# Surrogate-model predictions for materials that may not exist (not calculations)

According to ML-HSE06, Li2BeC6H3 (P-3c1, No. 165) has a predicted band gap Eg of 0.00 eV. According to ML-HSE06, SrSnAs2 (Fdd2, No. 43) has a predicted band gap Eg of 1.29 eV. According to ML-HSE06, Y2ThPaN4 (R-3m) has a predicted band gap Eg of 0.00 eV. At the ML-HSE06 level, HfSn3Ge3IrO16 (P2/c) shows a predicted band gap Eg of 1.85 eV. At the ML-HSE06 level, KNa11Mn2P2(PO4)4 (Imm2, No. 44) shows a predicted band gap Eg of 2.80 eV. According to ML-DD-r²SCANH with spin-orbit coupling, Li16La9Pu3Sc4Se32 (P1) has a predicted band gap Eg of 2.26 eV. According to ML-HSE06, MgMnTe2 (Pna2_1, No. 33) has a predicted band gap Eg of 3.23 eV. According to ML-HSE06, ScHf3Zn8 (P3m1, No. 156) has a predicted band gap Eg of 0.00 eV. According to ML-HSE06, Sc2Ag4AtPb2Cl13 (Amm2, No. 38) has a predicted band gap Eg of 3.35 eV. According to ML-G0W0 with spin-orbit coupling, BiO2 (Pna2_1, No. 33) has a predicted band gap Eg of 2.38 eV. According to ML-HSE06, Ca3La2Ta2Te3O20 (P2/c, No. 13) has a predicted band gap Eg of 4.55 eV. At the ML-G0W0 with spin-orbit coupling level, CdInAsTe (Pmn2_1, No. 31) shows a predicted band gap Eg of 0.70 eV.